Machine-learning estimates, not calculations

| Crystal | Method | Remark | Ideal work of separation [J m⁻²] |
|---|---|---|---|
| cubic LaZn(110)/GaSe(0001) (P-6m2) stack | ML-estimated r2SCAN+rVV10 | this method failed a lab check: work of separation | 0.68 |
| cubic NbO(100)/hexagonal Co(0001) stack | ML-estimated r2SCAN+rVV10 | - | 4.47 |
| Pm-3m YbHg(110) on I4/mmm HfH2(101) | ML-estimated r2SCAN+rVV10 | - | 1.85 |
| hexagonal Ni₃N(0001)/hexagonal AlTi₄N₃(0001) stack | ML-estimated r2SCAN+rVV10 | - | 6.13 |
| tetragonal ZnGeP₂(110)/cubic LiBr(100) stack | ML-estimated r2SCAN+rVV10 | - | 0.33 |
| Co(0001) on MoO₂(−101) | ML-estimated r2SCAN+rVV10 | this method has passed no lab check, and failed one on pairs that react | 1.96 |
| cubic CoGa(110)/cubic Rb₂S(111) stack | ML-estimated r2SCAN+rVV10 | this method failed a lab check: work of separation | 0.39 |
| tetragonal SnO₂(110)/cubic YNiBi(110) stack | ML-estimated r2SCAN+rVV10 | - | 1.71 |
| tetragonal Cr₅B₃(112)/trigonal HfSe₂(0001) stack | ML-estimated r2SCAN+rVV10 | this method failed a lab check: work of separation | 1.84 |
| cubic GaAs(100)/orthorhombic OsP₂(101) stack | ML-estimated r2SCAN+rVV10 | - | 2 |
| cubic ErAs(100)/monoclinic ZrTe₃(001) stack | ML-estimated r2SCAN+rVV10 | - | 0.63 |
| tetragonal Pt₂Si(100)/orthorhombic TiB(101) stack | ML-estimated r2SCAN+rVV10 | - | 4.5 |
| cubic YNi₂(110)/orthorhombic Pt₃Ge₂(100) stack | ML-estimated r2SCAN+rVV10 | - | 3.91 |
| orthorhombic NbB(111)/cubic Ni₃Si(111) stack | ML-estimated r2SCAN+rVV10 | - | 4.52 |
| TiAl(101) on PbWO4(001) (scheelite structure) | ML-estimated r2SCAN+rVV10 | this method failed a lab check: a work of adhesion's change between two substrates | 1.77 |
| tetragonal Hf₃Ge(100)/TiO₂(112) (I4₁/amd) stack | ML-estimated r2SCAN+rVV10 | this method failed a lab check: work of separation | 2.39 |
| hexagonal Nb₃S₄(10-10)/cubic Mo₃Ga(110) stack | ML-estimated r2SCAN+rVV10 | - | 2.66 |
| cubic ZrRh₃(110)/rhombohedral Bi₃Se₄(0001) stack | ML-estimated r2SCAN+rVV10 | - | 2.82 |
| cubic VRh₃(111)/hexagonal C(0001) stack | ML-estimated r2SCAN+rVV10 | - | 0.69 |
| hexagonal Li₃N(10-10)/tetragonal Ba₃TiS₅(001) stack | ML-estimated r2SCAN+rVV10 | - | 0.56 |
| hexagonal Hf₅Ge₃(10-11)/tetragonal Pt₂Si(100) stack | ML-estimated r2SCAN+rVV10 | - | 3.66 |
| cubic ScPd₃(100)/cubic YPt₃(100) stack | ML-estimated r2SCAN+rVV10 | - | 5.24 |
| cubic Pt(111)/cubic Li(100) stack | ML-estimated r2SCAN+rVV10 | - | 3.54 |
| orthorhombic Ni₂Ge(001)/orthorhombic Cu₂SnTe₃(010) stack | ML-estimated r2SCAN+rVV10 | - | 1.76 |
| cubic HgPo(100)/cubic TmIn₃(110) stack | ML-estimated r2SCAN+rVV10 | - | 1.57 |
| tetragonal W₂B(211)/cubic LaH₂(110) stack | ML-estimated r2SCAN+rVV10 | - | 2.03 |
| cubic Ta(111)/cubic Ge(110) stack | ML-estimated r2SCAN+rVV10 | this method failed a lab check: work of separation | 3.92 |
| cubic TiIr₃(100)/tetragonal TiAl₃(001) stack | ML-estimated r2SCAN+rVV10 | - | 6.55 |
| cubic PrPt₂(100)/trigonal Ta₂C(01-11) stack | ML-estimated r2SCAN+rVV10 | - | 3.64 |
| hexagonal Mg(0001)/cubic Rb₃AuO(100) stack | ML-estimated r2SCAN+rVV10 | this method failed a lab check: work of separation | 0.61 |
| cubic Rh₂P(100)/cubic LaZn(100) stack | ML-estimated r2SCAN+rVV10 | - | 4.59 |
| trigonal ZrSe₂(0001)/rhombohedral Al₄C₃(0001) stack | ML-estimated r2SCAN+rVV10 | - | 0.41 |